According to ML-r²SCAN+rVV10, Pu₂NaK₃Se₆ (C2/m) has a hole effective mass of 3 m_0.
According to ML-HSE06 hybrid DFT, Mn2CdGa3BO9 (Imm2) has an electronic dielectric constant of 3.5.
According to ML-r2SCAN meta-GGA, Ti₄BN₂(11-20) surface (R-3m) has a work function Φ of 3.3 eV.
According to ML-r2SCAN meta-GGA, a Mg₂Er/c-BN (110) Schottky junction has an interface energy E_int of 2.3 J/m^2.